Calculated results with some random noise added

A-lanthanum sesquioxide, N-F pair (N(O)–F(O)); approximate HSE06 (remark: F_O–N_O(+2) has rearranged away from the named sites; the host may rearrange around F_O–N_O(+2); the host may rearrange around N_O(+1)); binding energy of the complex for F(O)⁺ + N(O)⁺ -> (F(O)–N(O))²⁺ (> 0 is attractive) -0.08 eV
4H-carborundum in P6₃mc, Ti-F pair (Ti(Si)–F(C)); approximate HSE06; binding energy of the complex for F(C)⁰ + Ti(Si)⁰ -> (F(C)–Ti(Si))⁰ (> 0 is attractive) 1.91 eV
baddeleyite (zirconium(IV) oxide), Ge-Ge pair (Ge(Zr)–Ge(Zr)); approximate HSE06; binding energy of the complex for Ge(Zr)⁰ + Ge(Zr)⁺ -> (Ge(Zr)–Ge(Zr))⁺ (> 0 is attractive) 0.81 eV
cubic Sc2O3 in Ia-3, N on O's site next to a vacancy of Sc; approximate HSE06; binding energy of the complex for N(O)⁻ + V(Sc)³⁻ -> (N(O)–V(Sc))⁴⁻ (> 0 is attractive) -1.31 eV
Si2N2O in Cmc21, N on O's site next to N on O's site; approximate HSE06; binding energy of the complex for N(O)⁰ + N(O)⁺ -> (N(O)–N(O))⁺ (> 0 is attractive) 2.62 eV
periclase (magnesium monoxide), vacancy-Ti pair (V(O)–Ti(Mg)); approximate HSE06; binding energy of the complex for neutral pair from neutral constituents (> 0 is attractive) 0.18 eV
rhombohedral perovskite lanthanum aluminium oxide, Mg-F pair (Mg(Al)–F(O)); approximate HSE06; binding energy of the complex for Fermi level at the valence band maximum (> 0 is attractive) -0.09 eV
HfO2 in Pca21, Sc on Hf's site next to interstitial H; approximate HSE06; binding energy of the complex for Sc(Hf)⁻ + Hᵢ⁻ -> (Sc(Hf)–Hᵢ)²⁻ (> 0 is attractive) -0.55 eV
hexagonal gallium mononitride, Sc-C pair (Sc(Ga)–C(Ga)); approximate HSE06; binding energy of the complex for C(Ga)⁺ + Sc(Ga)⁰ -> (C(Ga)–Sc(Ga))⁺ (> 0 is attractive) 0.25 eV
zinc-blende InP in F-43m, P on In's site next to Se on P's site; approximate HSE06; binding energy of the complex for Fermi level at the conduction band minimum (> 0 is attractive) 0.96 eV
wurtzite aluminium nitride, H-Hf pair (Hᵢ–Hf(Al)); approximate HSE06; binding energy of the complex for neutral pair from neutral constituents (> 0 is attractive) 3.94 eV
α-tin(II) oxide in P4/nmm, Y-K pair (Y(Sn)–K(Sn)); approximate HSE06; binding energy of the complex for Fermi level in the middle of the gap (> 0 is attractive) 0.26 eV
cubic boron monoarsenide, H-As pair (Hᵢ–As(B)); approximate HSE06; binding energy of the complex for As(B)⁺ + Hᵢ⁻ -> (As(B)–Hᵢ)⁰ (> 0 is attractive) 1.39 eV
Cu2O in Pn-3m, Mg on Cu's site next to a vacancy of Cu; approximate HSE06 (remark: the host may rearrange around Mg_Cu(-1)); binding energy of the complex for Fermi level at the conduction band minimum (> 0 is attractive) 1.69 eV
zincite (zinc monoxide), Li-F pair (Li(Zn)–F(O)); approximate HSE06 (remark: Li_Zn probably holds its hole too weakly here); binding energy of the complex for F(O)⁺ + Li(Zn)⁻ -> (F(O)–Li(Zn))⁰ (> 0 is attractive) 0.71 eV
boron nitride in F4̄3m, vacancy-Mg pair (V(B)–Mg(B)); approximate HSE06 (remark: Mg_B–v_B can rearrange into a lower defect); binding energy of the complex for Fermi level in the middle of the gap (> 0 is attractive) -0.15 eV
diamond-cubic germanium, Si-C pair (Si(Ge)–C(Ge)); approximate HSE06; binding energy of the complex for Fermi level at the conduction band minimum (> 0 is attractive) -0.03 eV
ordered Hf₀.₅Zr₀.₅O₂ in Pc, H-vacancy pair (Hᵢ–V(O)), ordered mixed crystal; approximate HSE06; binding energy of the complex for Fermi level at the conduction band minimum (> 0 is attractive) 0.94 eV
wurtzite BeO in P63mc, Li on Be's site next to interstitial H; approximate HSE06; binding energy of the complex for Fermi level at the valence band maximum (> 0 is attractive) 0.15 eV
c-elemental silicon, Sb-C pair (Sb(Si)–C(Si)); approximate HSE06; binding energy of the complex for Fermi level at the conduction band minimum (> 0 is attractive) -0.09 eV
zinc blende Si₀.₅Ge₀.₅, P-B pair (P(Ge)–B(Ge)), ordered mixed crystal; approximate HSE06; binding energy of the complex for neutral pair from neutral constituents (> 0 is attractive) 1.43 eV
cubic Y2O3 in Ia-3, Ge on Y's site next to a vacancy of O; approximate HSE06; binding energy of the complex for Ge(Y)⁺ + V(O)⁰ -> (Ge(Y)–V(O))⁺ (> 0 is attractive) 2.54 eV
α-Al2O3 in R-3c, Ca on Al's site next to Si on Al's site; approximate HSE06; binding energy of the complex for Ca(Al)⁻ + Si(Al)⁺ -> (Ca(Al)–Si(Al))⁰ (> 0 is attractive) 0.53 eV
carbon in Fd3̄m, P-O pair (P(C)–O(C)); approximate HSE06; binding energy of the complex for neutral pair from neutral constituents (> 0 is attractive) 4.39 eV